Rough figures, taken from calculations and perturbed at random.

The approximate DFT-r2SCAN prediction for the segregation energy normalized by the number of defects of the Rh Σ19(331) GB with F_Rh at the loose site is -2.1 eV.
As for calcium substituting for hafnium paired with sulfur substituting for oxygen in monoclinic HfO<sub>2</sub> (remark: the host may rearrange around Ca_Hf–S_O(+6); Ca_Hf–S_O(+6) may not be converged; Ca_Hf–S_O(+4) may not be converged), the (+6/+4) defect level above the top of the valence band with approximate PBE0 comes out at about 0.7 eV.
The table lists the approximate DFT-HSE06 E<sub>bind</sub> (neutral defects, positive if bound) for nitrogen substituting for oxygen paired with a gallium monovacancy in InGaZnO<sub>4</sub> (No. 10, chemically ordered alloy) (remark: the host may rearrange around N_O–v_Ga(0); the host may rearrange around v_Ga(0); v_Ga can rearrange into a lower defect) as about 3.31 eV.
Our approximate DFT-HSE06 estimate of the (0/-1) defect level above the top of the valence band for lithium substituting for zinc paired with sodium substituting for zinc in B4 ZnO (remark: a level of Li_Zn–Na_Zn(0) may be missing; at or just beyond a band edge in HSE06) is about 0.0 eV.
The approximate r²SCAN+rVV10 with HSE06 band edges result for the conduction band lineup (top layer measured from the bottom layer) of a vertical MgAl<sub>2</sub>S<sub>4</sub>/Bi<sub>2</sub>Te<sub>2</sub>S heterostructure of monolayers is 2.35 eV.
For the valence band lineup (first layer measured from the second layer) of In0.25Al0.3125Ga0.4375As0.6875Sb0.3125/Al0.375Ga0.625As0.5625Sb0.4375 on InAs0.3125P0.6875(001), approximate HSE06+SOC yields 0.12 eV.
